compound & symmetry & functional & C11 [GPa] \\
\hline
BaMg6In2Ag4 & Cmcm & ML-r2SCAN & 84 \\
Hf3B2 (hafnium boride) & P4/mbm & ML-r2SCAN & 323 \\
Ga3BAs4 & P-43m & ML-r2SCAN & 139 \\
LuAl2C2 (lutetium aluminum carbide) & P4/mbm & ML-r2SCAN & 366 \\
MgCuSbAsPd4 & I4/mmm & ML-r²SCAN+rVV10 & 179 \\
intermetallic BiDyZn6 & Pmm2 & ML-r2SCAN & 117 \\
TiNiSeS & R3m & ML-r2SCAN & 126 \\
ZnCuO2 (zinc copper oxide) & Cmmm & ML-r2SCAN & 259 \\
La2Zn3AlGe4 (lanthanum zinc aluminum germanide) & P-4m2 & ML-r2SCAN & 105 \\
La2PtAuIn4 & Amm2 & ML-r2SCAN & 111 \\
intermetallic Ba8Cr2Pd2Au11 & P-43n & ML-r2SCAN & 75 \\
Co4Ni2B3Au2 & P4mm & ML-r2SCAN & 310 \\
GaZrSb2 (gallium zirconium antimonide) & P6_3/mmc & ML-r2SCAN & 118 \\
BeSeO3 & Pnma & ML-r2SCAN & 164 \\
intermetallic MgZn2 & P6_3/m & ML-r2SCAN & 120 \\
P17F14CuN3S & P-1 & ML-r²SCAN+rVV10 & 37 \\
intermetallic YZr2Au4Ta & Pmm2 & ML-r2SCAN & 190 \\
BaTiPd2Ge2 (barium titanium palladium germanide) & P-3m1 & ML-r2SCAN & 177 \\
Sr2Mg3Zr3InFe4Au & P-1 & ML-r2SCAN & 106 \\
intermetallic CrAu5 & Fmmm & ML-r2SCAN & 184 \\
Y2GeN & P63/mmc & ML-r2SCAN & 188 \\
Zn2Se2O7 & C2/c & ML-r²SCAN+U & 72 \\
FrNiF3 & P63/mmc & ML-r²SCAN+U & 58 \\
Er3Pt7P4 (erbium platinum phosphide) & P4mm & ML-r2SCAN & 237 \\